Learned estimates of DFT results for known or invented materials

formula	space group	case	method	remark	result
Sb2WO6	P2/c	-	ML-r2SCAN, quasi-harmonic to first order	-	αV/3 at 300 K (r2SCAN) 10.9 ppm/°C
KCuPaS3	P2_1	neutral sulfur vacancy defect, S-rich	ML-DFT-r2SCAN	-	E_f 3.97 eV
RaLu2Se4	Pnma	(010) face, from the bulk band edges	ML-DFT-HSE06	-	IP 5.34 eV
melt-quenched amorphous Ga19Ge14Te12S55	-	-	an ML model of a learned potential	-	mass per unit volume 3.44 g/cc
Th3Hg2C	Pmmn	-	ML-DFT-r2SCAN	-	ΔEf -0.40 eV per atom
ScMn2Ga5	Pm	-	ML-DFT-r2SCAN	-	ΔEf -0.33 eV per atom
Rb2Co(SO4)2·6H2O Tutton's salt	-	-	ML-r2SCAN+U	-	electron effective mass m* 39 mₑ
KCa2(BO3)F2	R-3c	-	ML-DFT-r2SCAN	-	hole mass 3.9 mₑ
Zn4Ge2Te2SeS3	Cm	(31-2) face	ML-r2SCAN+rVV10	-	surface energy per unit area 0.47 J m⁻²
P-3m1 Ti2O(0001) on Immm CsS(010)	-	-	ML-r2SCAN+rVV10	this method failed a lab check	separation work 2.15 J m⁻²
rhombohedral NaHoS2(10-14)/cubic Rb3AuO(110)	-	-	ML-r2SCAN+rVV10 with HSE06 band edges	4f levels left out	valence-band offset (film minus the substrate) -1.03 eV
Cu18RuIn9Al7GdO36	P3m1	-	ML-DFT-r2SCAN	-	B0 152 GPa
Ta4FeAl3	P4/mmm	(103) face	ML-DFT-r2SCAN	-	vacuum work function 4.43 eV
Ru2Pd3Pt2	C2/m	-	ML-DFT-r2SCAN	-	estimated energy gap 0.00 eV
amorphous Ir80Si20 oxynitride with 14% N	-	-	ML-r2SCAN+rVV10	a learned potential made the glass	E_form -1.41 eV per atom
Na7Eu14Nb2Te26	P4/nmm	-	ML-r2SCAN+rVV10	-	ΔEf -1.46 eV per atom
YSi3N5	P2_12_12_1	oxygen-on-nitrogen substitution	ML-DFT-HSE06	further charges may be stable	donor level (+1/0) above Ev 4.32 eV
cubic Sr3SnO(110)/chalcopyrite AgGaTe2(101)	-	-	ML-r2SCAN+rVV10 with HSE06 band edges	this method failed a lab check	n-type Schottky barrier 0.28 eV
ordered ZnSe0.75S0.25	Pmn2_1	hydrogen at an interstitial site	an ML model of the study of a defect (r2SCAN, against HSE06's band edges)	further charges may be stable	defect formation energy E_f (EF at midgap, most favorable chemical potentials) 2.03 eV
Mg3CoSe4	Pmc2_1	(010) face	ML-DFT-r2SCAN	-	IP 6.04 eV
silver indium tungsten oxide	P-1	-	ML-DFT-r2SCAN	-	εs 14.6
melt-quenched amorphous Ge38Se45S17	-	-	ML-r2SCAN+rVV10	a learned potential made the glass	density (d) 4.02 g/cc
Zn4CuAg3Sn8	P4/mmm	-	ML-DFT-r2SCAN	-	plasma frequency ωp 7.41 eV
MgGaAs	P63mc	-	ML-r2SCAN+rVV10	-	ΔEf -0.40 eV per atom
amorphous In-La-O (cation ratio In:La = 67:33)	-	-	ML-DFT-r2SCAN	a learned potential made the glass	εs 19.0
Ca6SnO8	Fm-3m	-	ML-DFT-r2SCAN	-	r2SCAN-BTE orientationally averaged lattice thermal conductivity at 300 K in the isotopically pure limit 9.0 W/(m·K)
HfC10O2H10Cl4	P2_1/c	-	ML-r2SCAN+rVV10	-	hole mass 5.7 mₑ
Pu2Ti2O5Te2	I4/mmm	-	ML-DFT-HSE06	-	estimated energy gap 0.00 eV
melt-quenched amorphous Ga6As45Se34S15	-	-	an ML model of a learned potential	-	mass per unit volume 4.11 g/cc
melt-quenched amorphous Si0.7Al0.3O0.849N0.667	-	-	ML-r2SCAN+rVV10	a learned potential made the glass	Young's modulus of elasticity 163 GPa
bilayer CrOBr	-	-	ML-r2SCAN+rVV10	this method failed a lab check	interfacial work of separation 0.251 J m⁻²
Zn2GaV3O11	P-1	(011) face	ML-DFT-r2SCAN	-	IP 7.91 eV